1. Fm-3m MgO(100) on I-42d ZnGeAs2(101): ML-r2SCAN+rVV10 with HSE06 band edges valence offset (film less substrate) -2.26 eV
2. Pnma ScAlO3(110) on C2/c BiVO4(110), fit 3: ML-r2SCAN+rVV10 with HSE06 band edges valence offset (film less substrate) -0.47 eV
3. bismuth niobate (010) deposited on gallium arsenide (111)B: ML-r2SCAN+rVV10 with HSE06 band edges valence offset (film less substrate) -2.78 eV
4. SiGe (110) deposited on Bi$_2$GeTe$_4$ (0001): ML-r2SCAN+rVV10 with HSE06 band edges valence offset (film less substrate) 0.43 eV
5. rhombohedral barium titanate (11-20) deposited on cubic carbon (110), fit 4: ML-r2SCAN+rVV10 with HSE06 band edges valence offset (film less substrate) -1.79 eV
6. P63/mmc LiO(0001) on P-1 HfZrO4(101) [baddeleyite (-101)]: ML-r2SCAN+rVV10 with HSE06 band edges valence offset (film less substrate) 1.18 eV
7. sodium chloride (100) deposited on Ba$_4$Sb$_2$O (001): ML-r2SCAN+rVV10 with HSE06 band edges valence offset (film less substrate) -4.32 eV
8. LuNiSb (110) deposited on rhombohedral alumina (11-23): ML-r2SCAN+rVV10 with HSE06 band edges valence offset (film less substrate) 4.71 eV
9. gallium arsenide (111)B deposited on neodymium oxychloride (001): ML-r2SCAN+rVV10 with HSE06 band edges (remark: 4f levels left out) valence offset (film less substrate) 3.22 eV
10. P4/nmm LaSF(001) on R-3m Sr2AsBr(10-14): ML-r2SCAN+rVV10 with HSE06 band edges valence offset (film less substrate) -1.95 eV
11. potassium telluride (111) deposited on zinc selenide (110): ML-r2SCAN+rVV10 with HSE06 band edges valence offset (film less substrate) 1.53 eV
12. tetragonal zirconia (100) deposited on copper indium sulfide (110): ML-r2SCAN+rVV10 with HSE06 band edges valence offset (film less substrate) -3.00 eV